Values estimated by a neural network (not calculations).

compound; symmetry; theory; interband ε2 at 1.25 eV
Ti2Nb5Pt; Pbam, #55; ML-DFT (r2SCAN); 41.7
KTa2Zn13Ga; I4/mmm; ML-DFT (r2SCAN); 30.2
V11Zn12In6CoPd15; R-3, #148; ML-DFT (r2SCAN); 35.6
Ni8In2Sn; Immm, #71; ML-DFT (r2SCAN); 32.1